Estimates, from a fitted model

# ML-estimated bandgap [eV]; ML-estimated volume per atom [Å³/atom]
Sr0.96Eu0.04Al4O7: 6.07, 13.0
Ir0.94Pt0.06P3: 0.82, 15.9
SrCaNb2O7: 3.78, 13.3
ErAgZnAs2: 0.63, 21
AgAs0.27Sb0.73O2: 2.47, 15.7
MgK2H12Se2O14: 5.53, 11.1
K1.8Cs0.2NbCuS4: 2.74, 27
Pd0.5Zn0.5CuO2: 1.23, 11.1
RbYAgS3: 2.50, 25
WS1.8O0.2: 2.00, 17.6
SnGeSe3: 1.55, 27
CaTa2V2O11: 2.61, 14.2
Te0.1SiS1.9: 3.11, 25
Cr1.88CuFe0.12O4: 1.62, 10.1
Ce2MnCoO6: 1.22, 11.7
CuFe0.9467Zn0.0533O2: 1.34, 11.3
RbCuPS3: 2.56, 24
Yb0.75MnGd0.25O3: 1.44, 11.4
Mn0.01Hg0.99S: 1.75, 24
CeNbO3.4S0.6: 2.35, 14.7
PbAg2SiS4: 2.03, 22
CsSbSi2O7: 5.26, 14.7
Al2PtCl8: 2.91, 27
Dy4Ti0.8Ge0.2Se4O4: 0.41, 18.8